Within ML-r²SCAN, Ca₅Au₂/BeTe(110) is found to have an interfacial energy γ of -1.6 J/m^2.

Within ML-r²SCAN, PdSn3 on Si(110) is found to have an interfacial energy γ of 0.6 J/m^2.

Within ML-r²SCAN, ZrZn₂/F-terminated diamond(110) is found to have an interfacial energy γ of -3.7 J/m^2.

Within ML-r²SCAN, ZrC on ZnSe(001) is found to have an interfacial energy γ of -0.1 J/m^2.

Fe₃N/Si(100) was studied in ML-r²SCAN, where its interfacial energy γ equals 2.2 J/m^2.

Within ML-r²SCAN, Ta₂Se/Si(111) is found to have an interfacial energy γ of 0.4 J/m^2.

Within ML-r²SCAN, WB₂/CdSe(0001) is found to have an interfacial energy γ of 1.6 J/m^2.

Within ML-r²SCAN, Ti₂Ga/InAlAs₂(110) is found to have an interfacial energy γ of 0.5 J/m^2.

Within ML-r²SCAN, ZrN/ZnS(001) is found to have an interfacial energy γ of 0.7 J/m^2.

Within ML-r²SCAN, Mo3Si on AlGaN2(000-1) is found to have an interfacial energy γ of 1.7 J/m^2.

HfNi₂Si₂/Si(110) was studied in ML-r²SCAN, where its interfacial energy γ equals 1.3 J/m^2.

Within ML-r²SCAN, Hf2Au on AlAs(110) is found to have an interfacial energy γ of 0.7 J/m^2.

Within ML-r²SCAN, VPt on Si(110) is found to have an interfacial energy γ of 0.1 J/m^2.

PtZn/SiGe(110) was studied in ML-r²SCAN, where its interfacial energy γ equals 0.3 J/m^2.

Within ML-r²SCAN, ScNiSi on 6H-SiC(0001) is found to have an interfacial energy γ of 1.8 J/m^2.

Within ML-r²SCAN, NbSn₂/Si(110), with Ag segregation is found to have an interfacial energy γ of 1.0 J/m^2.

Within ML-r²SCAN, Pd₂Ga/diamond(111) is found to have an interfacial energy γ of 4.1 J/m^2.

Within ML-r²SCAN, SnP₃/α-Ga₂O₃(0001) is found to have an interfacial energy γ of 0.9 J/m^2.

Mo₅Si₃/BP(001) was studied in ML-r²SCAN, where its interfacial energy γ equals 1.8 J/m^2.

Within ML-r²SCAN, RhIn on c-BN(110) is found to have an interfacial energy γ of 3.7 J/m^2.

Within ML-r²SCAN, Yb3Ge5 on GaN(10-10) is found to have an interfacial energy γ of 1.2 J/m^2.

Within ML-r²SCAN, MoPt2Si3 on BP(110) is found to have an interfacial energy γ of 1.5 J/m^2.

Cr/Si(111), with Mg segregation was studied in ML-r²SCAN, where its interfacial energy γ equals 0.8 J/m^2.

HfGe₂/Si(110) was studied in ML-r²SCAN, where its interfacial energy γ equals 0.7 J/m^2.

Zr₅Te₄/Si(100), with Pt segregation was studied in ML-r²SCAN, where its interfacial energy γ equals 0.2 J/m^2.

HfN on SiGe(110) was studied in ML-r²SCAN, where its interfacial energy γ equals 1.4 J/m^2.

Within ML-r²SCAN, AuIn₂/GaSb(100) is found to have an interfacial energy γ of 0.6 J/m^2.

Re2P on AlN(0001) was studied in ML-r²SCAN, where its interfacial energy γ equals 2.4 J/m^2.

NiP/4H-SiC(0001) was studied in ML-r²SCAN, where its interfacial energy γ equals 1.6 J/m^2.

Mg5Ga2 on AlN(000-1) was studied in ML-r²SCAN, where its interfacial energy γ equals 1.5 J/m^2.

V₃Sn/BeTe(001) was studied in ML-r²SCAN, where its interfacial energy γ equals 1.1 J/m^2.

ScIr/3C-SiC(100) was studied in ML-r²SCAN, where its interfacial energy γ equals 1.3 J/m^2.